Calculated results with some random noise added

Q: What does approximate HSE06 give for the N-on-O substitution adjacent to one Li atom in place of a host Ga atom in β-Ga2O3?
A: The -2/-3 charge-state transition energy above the VBM is 3.86 eV.

Q: What does approximate HSE06 give for the 1NN complex of S on the N sublattice with the Mn-on-Ga substitution in wurtzite GaN?
A: The binding energy (attraction positive) for Mn_Ga(-1) + S_N(+1) → Mn_Ga–S_N(0) is 0.73 eV.

Q: What does approximate HSE06 give for Al on Hf's site next to interstitial Cu in monoclinic HfO2?
A: The energy lowering upon pairing, Al_Hf(-1) + Cu_i(+2) → Al_Hf–Cu_i(+1) is 1.26 eV.

Task: estimate the approximate HSE06 result for fluorine substituting for oxygen next to a zinc atom occupying a tin site in tetragonal rutile SnO2.
Answer: binding energy (positive if they attract) (F_O(+1) + Zn_Sn(-2) → F_O–Zn_Sn(-1)) 1.67 eV